Surrogate-model predictions

With surrogate hybrid DFT (HSE06), we obtain for O on F's site next to Ta on Ca's site in CaF2 [Fm-3m] a binding energy Eb for (O_F-Ta_Ca)^0 formed from O_F^- + Ta_Ca^+ (energy released on pairing) of 1.13 eV.
Calculations on Na on In's site next to interstitial O in InGaZnO4 [P2/m] (an ordered alloy) with ML-predicted hybrid DFT (HSE06) yield a binding energy Eb for (Na_In-O_i)^2+ formed from Na_In^+ + O_i^+ (energy released on pairing) of 1.42 eV.